Estimates, from a fitted model

# ML-estimated E_g [eV]; ML-estimated volume per atom V₀ [Å³]
Ba4Si3S9Cl2, 3.8 27.1
SrCdGeTe4, 1.1 33.1
Na2.1Cs0.9Sb, 0.78 32.9
Li2CoGe3S8, 2.4 20.9
Ba2ScTaNiO7, 3.4 13.25
Cu0.7Cd0.3O, 1.2 11.49
C2 K5Li6(BO2)11, 6.6 11.50
Cs2RbFeCl6, 2.2 30.7
Cd0.96La0.04O, 2.7 13.41
Ba3YNb3O12, 4.0 14.40
CsRhO2, 1.7 20.6
KTe1.68Se0.32Cl5, 2.5 29.7
HoBi2Se4Br, 0.9 27.7
Li0.8Zn0.47Ge1.53Ga0.2N3, 3.5 11.24
Al0.1Ga0.9P, 2.3 20.3
InReSe, 0.52 21.2